Predictions of a model fitted to DFT for known or invented materials

With ML-HSE06 on a learned potential's paths, we obtain for Va_Mg migration in Mg2SiO4 (space group Pmma) (ion charge: 2, path: the easiest) a migration energy of 0.66 eV. Calculations on migration of the Hg interstitial in CaHg3Ti4O12 (space group R3m) (ion charge: 1, path: the easiest) with ML-r2SCAN on a learned potential's paths yield a migration energy of 0.32 eV. With ML-r2SCAN+rVV10 on a learned potential's paths, we obtain for migration of the Tl interstitial in Tl2MoSe4 (space group P21/c) (ion charge: 2, path: the easiest) a migration energy of 0.25 eV. With ML-r2SCAN+U on a learned potential's paths, we obtain for Va_Sn migration in ZnTiSn(PO4)3 (space group C2/c) (ion charge: 2, path: the easiest) a migration energy of 2.45 eV. Calculations on migration of the Tl interstitial in TlV3O9 (space group P21/m) (ion charge: 3, path: the easiest) with ML-r2SCAN on a learned potential's paths yield a migration energy of 0.85 eV. Calculations on migration of the Ge interstitial in Y2ScFeGe3 (space group C2/m) (path: the easiest) with ML-r2SCAN on a learned potential's paths yield a migration energy of 0.81 eV. With ML-r2SCAN on a learned potential's paths, we obtain for migration of the Au interstitial in Hf2Zr3AlAu4 (space group P4mm) (path: the easiest) a migration energy of 0.43 eV. With ML-r2SCAN+rVV10 on a learned potential's paths, we obtain for migration of the S interstitial in Mg2CdTeS2 (space group Cmc21) (path: the easiest) a migration energy of 0.57 eV. With ML-r2SCAN on a learned potential's paths, we obtain for migration of the Al interstitial in ZrAl (space group P4/mmm) (path: the easiest) a migration energy of 0.35 eV. With ML-r2SCAN+rVV10 on a learned potential's paths, we obtain for migration of the Sb interstitial in SbB2O3F3 (space group P21) (ion charge: 2, path: the easiest) a migration energy of 0.67 eV. Calculations on Au migration by the interstitial mechanism in Hf2Zr3InAu3 (space group Immm) (path: the easiest) with ML-r2SCAN on a learned potential's paths yield a migration energy of 0.70 eV. With ML-r2SCAN on a learned potential's paths, we obtain for migration of the C interstitial in Ti4C3P (space group R-3m) (path: the easiest) a migration energy of 0.51 eV. With ML-r2SCAN on a learned potential's paths, we obtain for migration of the Sc interstitial in antiperovskite Sc3SnC (path: the easiest) a migration energy of 0.55 eV. With ML-r2SCAN on a learned potential's paths, we obtain for Va_O migration in LiTlFe4O8 (space group F-43m) (ion charge: -2, path: the easiest) a migration energy of 0.94 eV. Calculations on Va_Mn migration in MnZnGe (space group P4/nmm) (path: the easiest) with ML-r2SCAN on a learned potential's paths yield a migration energy of 0.98 eV. Calculations on Zr migration by the vacancy mechanism in Zr5Ge3 (space group P63/mcm) (path: the easiest) with ML-r2SCAN on a learned potential's paths yield a migration energy of 1.72 eV.